All results below come from a machine-learned surrogate that estimates what the named method would give; none is a calculation or measurement. Some random noise has been added.

The ML-r²SCAN result for the dopant segregation energy (positive if the dopant prefers the semiconductor interior to every interface site) of a single niobium interstitial sitting between the CaGe (CrB type) film and the Si(110) surface (remark: an idealized interface) is -1.1 eV.
The ML-HSE result for the pairing energy (neutral defects, positive if bound) of a defect pair of Ag in an interstitial position and Mn in an interstitial position (Agᵢ–Mnᵢ) in wurtzite gallium nitride is 1.0 eV.
With the ML-HSE functional, the pairing energy (positive means attraction) for neutral defects for a Li-for-Zn substitution next to a N-for-Se substitution (LiZn–NSe) in zinc-blende ZnSe (F-43m) works out to 0.1 eV.
Estimated binding energy of the complex for neutral pair from neutral constituents (energy cost of separating the pair) for a nearest-neighbor Hfᵢ–Naᵢ pair in α-Ge (ML-HSE): 0.8 eV.
ML-r²SCAN puts the energy of segregation (dopant at the optimal interface site minus dopant in the semiconductor) for one tungsten atom in an interstitial position at the interface between TiO₂ and Ge(100) (remark: an idealized interface; a learned potential made the glass) at -3.1 eV.
Note that the ML-HSE binding energy of the complex (> 0 is attractive) for neutral defects for substitutional Ga on the Ge site paired with substitutional Zr on the Ge site in zinc blende Si0.5Ge0.5 (F-43m, ordered alloy phase) is 0.33 eV.
The relaxed work of separation obtained with ML-r²SCAN+rVV10 for an overlayer of TiN(001) on VB(111) (CrB structure) with magnesium at a coverage of 0.29 ML at the buried interface (remark: this method has passed no lab check, and failed one on pairs that react) is about 1.4 J/m2.
Applied to a Zr interstitial defect next to S incorporated on the O sublattice in monoclinic HfO$_2$ (P2$_1$/c), ML-HSE gives the pairing energy (neutral pair from neutral constituents, energy released on pairing) as about 0.9 eV.
In the ML-r²SCAN description of an interstitial fluorine atom at an interface site in the Pd/SiGe(110) stack (remark: an idealized interface), the segregation energy per atom (most stable interface position minus a position inside the semiconductor) is about -1.33 eV.
Applied to interstitial Ag next to interstitial Ti in β-Ga2O3 (C2/m), ML-HSE gives the binding energy of the complex (isolated defects minus complex) for neutral pair from neutral constituents as -0.7 eV.
ML-r²SCAN relaxed separation energy per unit area for an overlayer of Re(0001) on YVO₄(100) (zircon structure) with aluminum at 1/3 monolayer coverage at the buried interface (remark: not checked against measurements): about 1.0 J/m2.
At the ML-HSE level, the interstitial trapping energy for diamond cubic Si (No. 227) containing an interstitial copper atom attached to a vacant site bordered by one Ge in substitutional positions (remark: all defects neutral) is about 3.9 eV.
ML-r²SCAN+rVV10 predicts the work of separation for Sn(100) on Sc-ended ScB₂(0001) (aluminium diboride structure) with nitrogen at a dose of 1.2e15 cm^-2 trapped beneath the film (remark: this method has passed no lab check, and failed one on pairs that react) to be 2.07 J/m2.
For an interface between Ta₀.₈B₀.₂O₂.₃ and Si₃Ge(001) containing the Ni_i defect (remark: an idealized interface; a learned potential made the glass), the interface segregation energy (lowest-energy interface site minus semiconductor bulk site) expected from ML-r²SCAN is 0.3 eV.
Within ML-r²SCAN+rVV10, the work of adhesion (energy per area to part the interface into relaxed surfaces, leaving the impurity where the energy is lower) for the Ir(111)/RuO₂(110) (rutile structure) junction incorporating fluorine at 0.17 monolayer coverage (remark: this method has passed no lab check, and failed one on pairs that react) comes to 1.6 J/m2.
For the Br_{Si}–Fe_{i} center in zinc blende SiGe (chemically ordered alloy), we find the ML-HSE pair binding energy (positive = bound) for neutral pair from neutral constituents to be about 1.2 eV.
ML-HSE association energy for neutral pair from neutral constituents (> 0 is attractive) for the (O_i + Fe_i) complex in elemental silicon (Si): 0.3 eV.
